Within ML-DFT-HSE06, the (110) surface of CdMnSn2O7 (space group Cmcm) (from the bulk band edges) is found to have an ionisation energy of 7.55 eV.
Within ML-DFT-r2SCAN, the (10-1) surface of Rb3NbO4 (space group P2/c) (from the bulk band edges) is found to have an ionisation energy of 3.51 eV.